* Ta₃Ti on HfO₂: ML-r2SCAN (remark: a learned potential made the glass; this method failed a lab check) effective work function (EWF) 3.7 eV
* crystalline Al3CoC4 on amorphous ZrO2 with 7 O/nm² between them: ML-r2SCAN (remark: a learned potential made the glass; this method failed a lab check) effective work function (EWF) 3.9 eV
* crystalline IrMo on ZrO₂: ML-r2SCAN (remark: a learned potential made the glass; this method failed a lab check) effective work function (EWF) 4.4 eV
* ZnSi on amorphous SiO2: ML-r2SCAN (remark: a learned potential made the glass; this method failed a lab check) effective work function (EWF) 4.1 eV
* crystalline AlSb on amorphous Al2O3 with 4.5 O/nm² between them: ML-r2SCAN (remark: a learned potential made the glass; this method failed a lab check) effective work function (EWF) 4.0 eV
* largely disordered PtV on Al₂O₃: ML-r2SCAN (remark: a learned potential made the glass; this method failed a lab check) effective work function (EWF) 4.5 eV
* Mo₃Ga on SiO₂: ML-r2SCAN (remark: a learned potential made the glass; this method failed a lab check) effective work function (EWF) 4.2 eV
* Sb3W on amorphous ZrO2: ML-r2SCAN (remark: a learned potential made the glass; this method failed a lab check) effective work function (EWF) 4.6 eV
* crystalline PtTa on HfSiO₄, interfacial oxygen 7 nm⁻²: ML-r2SCAN (remark: a learned potential made the glass; this method failed a lab check) effective work function (EWF) 5.4 eV
* crystalline W₃Zr on ZrO₂, interfacial oxygen 7 nm⁻²: ML-r2SCAN (remark: a learned potential made the glass; this method failed a lab check) effective work function (EWF) 3.9 eV
* crystalline MoWC₂ on Al₂O₃, interfacial oxygen 4.5 nm⁻²: ML-r2SCAN (remark: a learned potential made the glass; this method failed a lab check) effective work function (EWF) 4.6 eV
* Co₃In on ZrO₂: ML-r2SCAN (remark: a learned potential made the glass; this method failed a lab check) effective work function (EWF) 4.1 eV
* Sn₃Ru on Al₂O₃, interfacial oxygen 2 nm⁻²: ML-r2SCAN (remark: a learned potential made the glass; this method failed a lab check) effective work function (EWF) 4.6 eV
* CoSi on ZrO₂: ML-r2SCAN (remark: a learned potential made the glass; this method failed a lab check) effective work function (EWF) 4.1 eV
* W₃Ba on HfSiO₄: ML-r2SCAN (remark: a learned potential made the glass; this method failed a lab check) effective work function (EWF) 3.6 eV
* LuTi on ZrO₂, interfacial oxygen 7 nm⁻²: ML-r2SCAN (remark: a learned potential made the glass; this method failed a lab check) effective work function (EWF) 3.5 eV
* crystalline Ta₃ZrC₄ on HfO₂: ML-r2SCAN (remark: a learned potential made the glass; this method failed a lab check) effective work function (EWF) 3.9 eV
* Ru₃Zr on HfO₂: ML-r2SCAN (remark: a learned potential made the glass; this method failed a lab check) effective work function (EWF) 4.0 eV
* Y₃Ta on HfSiO₄, interfacial oxygen 7 nm⁻²: ML-r2SCAN (remark: a learned potential made the glass; this method failed a lab check) effective work function (EWF) 3.6 eV
* Sb₃Ru on Al₂O₃: ML-r2SCAN (remark: a learned potential made the glass; this method failed a lab check) effective work function (EWF) 4.7 eV
* Fe₃Ga on ZrO₂: ML-r2SCAN (remark: a learned potential made the glass; this method failed a lab check) effective work function (EWF) 4.2 eV
* MnRu on SiO₂: ML-r2SCAN (remark: a learned potential made the glass; this method failed a lab check) effective work function (EWF) 4.3 eV
* OsRu on amorphous Al2O3: ML-r2SCAN (remark: a learned potential made the glass; this method failed a lab check) effective work function (EWF) 4.6 eV
* crystalline Nb₃Zn on HfSiO₄, interfacial oxygen 2 nm⁻²: ML-r2SCAN (remark: a learned potential made the glass; this method failed a lab check) effective work function (EWF) 4.1 eV